Estimated by a model fitted to DFT

ML-estimated HSE06 predicts that Ge in place of one Ga atom paired with W at a Ga site in wurtzite GaN has a neutral binding energy of 0.05 eV.

surrogate HSE06 predicts that a complex of Lu occupying one Hf site and Lu occupying one Hf site at nearest-neighbour separation in HfO2 (Pca21) (remark: shallow levels aren't counted) has a transition level above valence band (+2/+1) of 0.38 eV.

estimated HSE06 predicts that a Ge_In substitution next to S in place of one O atom in c-In2O3 has a binding energy of the complex formed via Ge_In(+1) + S_O(+4) → Ge_In–S_O(+5) of -0.56 eV.

estimated HSE06 predicts that the N_O-Na_i complex in monoclinic ZrO2 (P21/c) has a binding energy (positive if they attract) (N_O(+2) + Na_i(+1) → N_O–Na_i(+3)) of -0.28 eV.